Surrogate-model predictions

formula & functional & remark & work of separation W$_{sep}$ [J/m^2] \\
\hline
I4/mcm Zr2Ni(101) on Pna21 CdP2(010) & ML-estimated r2SCAN+rVV10 & this method failed a lab check: work of separation & 2.32 \\
CdO (100) (Fm$\bar{3}$m) on top of CaMg$_{2}$Bi$_{2}$ (0001) (P$\bar{3}$m1) & ML-estimated r2SCAN+rVV10 & - & 1.31 \\
AlGaN$_{2}$ (110) (Pmc2$_{1}$) [wurtzite (10-10)] on top of CuInO$_{2}$ (01$\bar{1}$2) (R$\bar{3}$m) & ML-estimated r2SCAN+rVV10 & - & 1.76 \\
Ni (100) (Fm$\bar{3}$m) on top of Ca (110) (Fm$\bar{3}$m) & ML-estimated r2SCAN+rVV10 & - & 2.62 \\
V$_{3}$Sb (110) (Pm$\bar{3}$n) on top of RbDyO$_{2}$ (10$\bar{1}$4) (R$\bar{3}$m) & ML-estimated r2SCAN+rVV10 & this method failed a lab check: work of separation & 1.97 \\
Pnma NiSi(111) on P42/mnm RuO2(110) & ML-estimated r2SCAN+rVV10 & - & 2.62 \\
Cr$_{5}$B$_{3}$ (101) (I4/mcm) on top of PdCu$_{3}$ (110) (Pm$\bar{3}$m) & ML-estimated r2SCAN+rVV10 & - & 4.01 \\
P63/mcm Zr5Al3C(10-11) on P63/mmc SrAgP(10-10) & ML-estimated r2SCAN+rVV10 & this method failed a lab check: work of separation & 1.9 \\
P6/mmm YbSi2(11-21) on Fm-3m ZrC(100) & ML-estimated r2SCAN+rVV10 & - & 2.3 \\
TmIn$_{3}$ (100) (Pm$\bar{3}$m) on top of PrOI (001) (P4/nmm) & ML-estimated r2SCAN+rVV10 & this method failed a lab check: work of separation & 0.36 \\
SrPd$_{2}$ (111) (Fd$\bar{3}$m) on top of Co (0001) (P6$_{3}$/mmc) & ML-estimated r2SCAN+rVV10 & - & 2.07 \\
Ce (001) coating on layered boron nitride-structured BN (0001) & ML-estimated r2SCAN+rVV10 & this method failed its lab check & 0.29 \\
TaNi$_{2}$ (001) (I4/mmm) on top of Sr$_{2}$TiO$_{4}$ (001) (I4/mmm) & ML-estimated r2SCAN+rVV10 & this method failed a lab check: work of separation & 1.23 \\
Pt$_{2}$Ge$_{3}$ (100) (Pnma) on top of CoAl (111) (Pm$\bar{3}$m) & ML-estimated r2SCAN+rVV10 & - & 4.23 \\
YSi$_{2}$ (11$\bar{2}$0) (P6/mmm) on top of Ba$_{2}$ZnN$_{2}$ (001) (I4/mmm) & ML-estimated r2SCAN+rVV10 & this method failed a lab check: work of separation & 0.96 \\
Cu (111) (Fm$\bar{3}$m) on top of Mg (10$\bar{1}$0) (P6$_{3}$/mmc) & ML-estimated r2SCAN+rVV10 & - & 2.29 \\
AuSn (10$\bar{1}$1) (P6$_{3}$/mmc) on top of CoGa (110) (Pm$\bar{3}$m) & ML-estimated r2SCAN+rVV10 & - & 2.18 \\
W$_{2}$B (101) (I4/mcm) on top of BeO (11$\bar{2}$0) (P6$_{3}$mc) & ML-estimated r2SCAN+rVV10 & this method failed a lab check: work of separation & 1.14 \\
Nb$_{5}$Te$_{4}$ (100) (I4/m) on top of Mo (100) (Im$\bar{3}$m) & ML-estimated r2SCAN+rVV10 & - & 2.11 \\
CuAu$_{3}$ (110) (Pm$\bar{3}$m) on top of AlGaN$_{2}$ (100) (Pmc2$_{1}$) [wurtzite (11-20)] & ML-estimated r2SCAN+rVV10 & this method failed a lab check: work of separation & 1.94 \\
HgPo (100) (Fm$\bar{3}$m) on top of BP (110) (F$\bar{4}$3m) & ML-estimated r2SCAN+rVV10 & this method failed a lab check: work of separation & 1.16 \\
YAg (110) (Pm$\bar{3}$m) on top of PrCd (100) (Pm$\bar{3}$m) & ML-estimated r2SCAN+rVV10 & - & 1.8 \\
Fm-3m SrCl2(111) on P-3m1 MgO2H2(0001) & ML-estimated r2SCAN+rVV10 & - & 0.19 \\
Ti$_{5}$Al$_{2}$C$_{3}$ (0001) (R$\bar{3}$m) on top of Cu$_{3}$Al (100) (Pmmn) & ML-estimated r2SCAN+rVV10 & - & 4.09 \\